Surrogate-model predictions

| Compound | Theory | Remark | Work of separation per unit area [J m⁻²] |
|---|---|---|---|
| Co₂FeAl(111) (Fm3̄m)/ZrSi₂(001) (Cmcm) interface | surrogate r2SCAN+rVV10 | - | 4.11 |
| Pnma Fe3C(010) on I4/mmm Sr2ZnN2(110) | surrogate r2SCAN+rVV10 | this method failed a lab check: work of separation | 2.4 |
| PtSn(101̄0) (P6₃/mmc)/K₂SnCl₆(110) (Fm3̄m) interface | surrogate r2SCAN+rVV10 | this method failed a lab check: work of separation | 0.35 |
| CrSb(0001) (P6₃/mmc)/NiAl(111) (Pm3̄m) interface | surrogate r2SCAN+rVV10 | - | 4.65 |
| C2/m Nb6C5(11-1) on Pbcn Mo2C(010) | surrogate r2SCAN+rVV10 | - | 4.59 |
| CoGa(110) (Pm3̄m)/SrTiO₃(100) (Pm3̄m) interface | surrogate r2SCAN+rVV10 | this method failed a lab check: work of separation | 1.19 |
| GaTe(201̄) (C2/m)/RaF₂(111) (Fm3̄m) interface | surrogate r2SCAN+rVV10 | - | 0.46 |
| Bi(0001) (R3̄m)/NiCl₂(0001) (R3̄m) interface | surrogate r2SCAN+rVV10 | this method failed a lab check: work of separation | 0.28 |